ML-r²SCAN with HSE06's shift predicts that a-SiO₂–Y₂O₃–Al₂O₃ (63 mol% SiO₂, 23.3 mol% Y₂O₃, 13.7 mol% Al₂O₃) (remark: a learned potential made the glass; this method failed a lab check) has an estimated E_g (Tauc) of 6.37 eV.
ML-r²SCAN with HSE06's shift gives a-In₁₅Te₁₇Se₄₈S₂₀ (at.%) (remark: a learned potential made the glass; this method failed a lab check) an estimated E_g (Tauc) of 1.01 eV.
ML-r²SCAN with HSE06's shift predicts that a-HfO₂–PbO (66 mol% HfO₂, 34 mol% PbO) (remark: a learned potential made the glass; this method failed a lab check) has an estimated E_g (Tauc) of 3.57 eV.
ML-r²SCAN with HSE06's shift predicts that amorphous Ge5Se57Te38 (remark: a learned potential made the glass; this method failed a lab check) has an estimated E_g (Tauc) of 0.85 eV.